Machine-learning estimates, not calculations

Within ML-estimated HSE06, the first-neighbour pair formed by the C_Zr substitutional defect and substitutional In on the Zr site in monoclinic ZrO2 (remark: shallow levels aren't counted) is found to have a position of the 0/-1 level above the VBM of 1.1 eV.
Within estimated HSE06, one Ni atom in an interstitial position as a nearest neighbour of the P-on-Ga substitution in zinc-blende GaP [F-43m] (remark: shallow levels aren't counted) is found to have a position of the +1/0 level above the VBM of 1.01 eV.
A F atom occupying an O site beside Ca on the Sn site in rutile SnO2 [P42/mnm] was studied in ML-HSE06 (remark: shallow levels aren't counted), where its transition level above valence band (+1/0) equals 0.58 eV.
Within estimated HSE06, Si on Be's site next to Y on Be's site in wurtzite BeO (remark: shallow levels aren't counted) is found to have a (+3/+1) level measured from the valence band maximum of 5.49 eV.
Ga on Ge's site next to Zn on Ge's site in germanium was studied in ML-estimated HSE06 (remark: shallow levels aren't counted), where its E(-1/-2) − E_VBM equals 0.27 eV.
Within surrogate HSE06, Ga replacing a Si atom paired with Ru at a Si site in c-Si (remark: shallow levels aren't counted) is found to have an energy of the +1/0 transition above the valence band top of 0.93 eV.
A vacant Mg site paired with the Mg vacancy in rock-salt MgO was studied in ML-estimated HSE06 (remark: shallow levels aren't counted), where its ε(0/-1) above the valence band maximum equals 1.01 eV.
Al on Ge's site next to Be on Ge's site in alpha-quartz GeO2 [P3121] was studied in ML-predicted HSE06 (remark: shallow levels aren't counted), where its +2/+1 thermodynamic level (from VBM) equals 0.06 eV.